Approximate values: calculated results with some random noise added.

Turning to TcTi on amorphous HfO2 (remark: a learned potential made the glass), the approximate r²SCAN work of separation with slabs frozen at the interface geometry amounts to 3.34 J/m².
For the Fe–vacancy pair moving on the Y sublattice in bixbyite yttrium oxide (No. 206, triply negative, unpaired electrons: 5), the energy of the highest-lying transition state in which the impurity atom moves at the approximate HSE level of theory is 2.16 eV.
Density functional theory with approximate HSE puts the E$_m$ (3D) for diffusion of interstitial Au in diamond-cubic silicon (No. 227, singly positive) at 0.06 eV.
If approximate r²SCAN+rVV10 with HSE06 band edges is used for a BiOCl/PtTeSe heterobilayer (remark: this method failed a lab check: barrier for holes), the resulting valence band discontinuity ΔE$_v$ (positive if higher in PtTeSe) is about 3.04 eV.
Question: For a largely disordered LaNb gate electrode on a-HfSiO$_4$, interfacial oxygen 2 nm⁻² (remark: a learned potential made the glass; doubtful), what is the p-type Schottky barrier height in approximate r²SCAN with HSE06 band edges? Answer: 4.93 eV.
For a (10$\bar{1}$4) grain boundary in Ru with interstitial O at site 2 and substitutional O at the loose site, the approximate r²SCAN segregation energy per defect is about -1.97 eV.
For a system consisting of the interface of Ge on Si0.25Ge0.75(001) (remark: the alloy is an ordered stand-in), the approximate r²SCAN conduction band discontinuity ΔE$_c$ (positive if higher in Ge) is about 0.05 eV.
